Estimates from a network trained on simulations (not first-principles results):

## TiCoSb(100)/LiO(10-12) stack
ML-r2SCAN+rVV10 with HSE06 band edges results
valence offset (film less substrate): 1.7 eV

## InGaSb₂(100) [zincblende (110)]/InGaSb₂(001) [zincblende (100)] stack
ML-r2SCAN+rVV10 with HSE06 band edges results
valence offset (film less substrate): -0.1 eV

## InGaO₃(0001)/Sr₃SiO(010) stack, coincidence cell 4
ML-r2SCAN+rVV10 with HSE06 band edges results
valence offset (film less substrate): -3.9 eV

## Mg₃Sb₂(0001)/CrCl₃(0001) stack
ML-r2SCAN+rVV10 with HSE06 band edges results
valence offset (film less substrate): 3.1 eV

## BaS(100)/InGaP₂(001) [zincblende (100)] stack
ML-r2SCAN+rVV10 with HSE06 band edges results
valence offset (film less substrate): -1.5 eV

## Ba₃As₁₄(010)/CuGaSe₂(110) stack
ML-r2SCAN+rVV10 with HSE06 band edges results
valence offset (film less substrate): -0.5 eV

## Na₂S(111)/AlP(100) stack, coincidence cell 2
ML-r2SCAN+rVV10 with HSE06 band edges results
valence offset (film less substrate): -1.5 eV

## Fm-3m Na2S(110) on Cmc21 Al4CO4(110)
ML-r2SCAN+rVV10 with HSE06 band edges results
valence offset (film less substrate): 0.6 eV

## Rb₂PtS₂(001)/AgGaSe₂(110) stack
ML-r2SCAN+rVV10 with HSE06 band edges results
valence offset (film less substrate): 1.2 eV

## MgF₂(100)/InGaAs₂(001) [zincblende (100)] stack
ML-r2SCAN+rVV10 with HSE06 band edges results
valence offset (film less substrate): -6.9 eV

## NdPO₄(010)/Ag₄SiO₄(101) stack
ML-r2SCAN+rVV10 with HSE06 band edges results
remark: 4f levels left out
valence offset (film less substrate): -1.8 eV

## Ar(100)/CaSe(100) stack, coincidence cell 2
ML-r2SCAN+rVV10 with HSE06 band edges results
valence offset (film less substrate): -6.3 eV

## MgS(100)/AlPO₄(10-10) stack
ML-r2SCAN+rVV10 with HSE06 band edges results
valence offset (film less substrate): 4.4 eV

## rhombohedral Ga₂O₃(0001)/Cr₂O₃(0001) stack
ML-r2SCAN+rVV10 with HSE06 band edges results
valence offset (film less substrate): -1.3 eV

## MgTe(11-20)/Ta₃N₅(110) stack
ML-r2SCAN+rVV10 with HSE06 band edges results
valence offset (film less substrate): 0.8 eV

## P63mc BeO(11-20) on Pbca ZnAs(001)
ML-r2SCAN+rVV10 with HSE06 band edges results
valence offset (film less substrate): -4.1 eV

## I41/a CaMoO4(001) on Cmc21 SrBi2Ta2O9(100)
ML-r2SCAN+rVV10 with HSE06 band edges results
valence offset (film less substrate): -0.7 eV

## Ag₂GeO₃(001)/CuInS₂(110) stack
ML-r2SCAN+rVV10 with HSE06 band edges results
valence offset (film less substrate): -0.5 eV

## BaF₂(111)/FeSe₂(010) stack
ML-r2SCAN+rVV10 with HSE06 band edges results
valence offset (film less substrate): -4.7 eV

## Cu₃TaS₄(110)/trigonal SiO₂(10-10) stack, coincidence cell 2
ML-r2SCAN+rVV10 with HSE06 band edges results
valence offset (film less substrate): 3.3 eV

## rhombohedral BaTiO₃(11-20)/LaGaO₃(110) stack, coincidence cell 3
ML-r2SCAN+rVV10 with HSE06 band edges results
valence offset (film less substrate): 0.0 eV

## Cccm SrGa2Te4(010) on Immm Sr2PdO3(101)
ML-r2SCAN+rVV10 with HSE06 band edges results
valence offset (film less substrate): 0.6 eV

## Bi₂Te₃(0001)/Cu₂SiSe₃(010) stack, coincidence cell 2
ML-r2SCAN+rVV10 with HSE06 band edges results
valence offset (film less substrate): -0.1 eV

## CaPtO₃(010)/HfS₃(001) stack
ML-r2SCAN+rVV10 with HSE06 band edges results
valence offset (film less substrate): 0.6 eV